Estimated by a model fitted to DFT

rhombohedral GeTe(11-20)/cubic BeS(110) junction
functional: ML-predicted r²SCAN+rVV10
W_sep: 0.3 J/m2

tetragonal FePt(100)/orthorhombic InGaN2(010) [wurtzite (10-10)] junction
functional: ML-predicted r²SCAN+rVV10
remark: this method failed a lab check: work of separation
W_sep: 2.43 J/m2

fcc Pd(100)/B2 HoRh(111) junction
functional: ML-predicted r²SCAN+rVV10
W_sep: 3.88 J/m2

Pm-3m CuAu3(100) on P4/mmm TiAl(101)
functional: ML-predicted r²SCAN+rVV10
W_sep: 3.62 J/m2

body-centered tetragonal In(101)/TiSi2(001) (Cmcm) junction
functional: ML-predicted r²SCAN+rVV10
W_sep: 1.39 J/m2

hexagonal Cd(10-10)/perovskite GdGaO3(110) junction
functional: ML-predicted r²SCAN+rVV10
remark: this method failed a lab check: work of separation
W_sep: 0.67 J/m2

body-centered tetragonal In(001)/rhombohedral InF3(11-20) junction
functional: ML-predicted r²SCAN+rVV10
remark: this method failed a lab check: work of separation
W_sep: 0.6 J/m2

hexagonal Sc5Si3(10-10)/CsCl-type TbZn(110) junction
functional: ML-predicted r²SCAN+rVV10
W_sep: 2.37 J/m2

R-3c Ni3C(01-12) on Pm-3m AuZn(110)
functional: ML-predicted r²SCAN+rVV10
W_sep: 3.28 J/m2

hexagonal V2AlC(10-10)/trigonal ZrSe2(0001) junction
functional: ML-predicted r²SCAN+rVV10
remark: this method failed a lab check: work of separation
W_sep: 0.7 J/m2

R-3c IrF3(0001) on R-3 ZnPdF6(0001)
functional: ML-predicted r²SCAN+rVV10
W_sep: 2.44 J/m2

fcc Co(100)/cubic GaSb(100) junction
functional: ML-predicted r²SCAN+rVV10
remark: this method failed a lab check: work of separation
W_sep: 2.26 J/m2

trigonal Ni2In3(0001)/rhombohedral KDyS2(10-11) junction
functional: ML-predicted r²SCAN+rVV10
remark: this method failed a lab check: work of separation
W_sep: 0.74 J/m2

hexagonal Ru(0001)/orthorhombic Mo2C(010) junction
functional: ML-predicted r²SCAN+rVV10
W_sep: 5.13 J/m2

fcc Au(100)/monoclinic Li3TaO4(001) junction
functional: ML-predicted r²SCAN+rVV10
remark: this method failed a lab check: work of separation
W_sep: 0.8 J/m2

B2 VTc(110)/cubic NbO(100) junction
functional: ML-predicted r²SCAN+rVV10
W_sep: 4.68 J/m2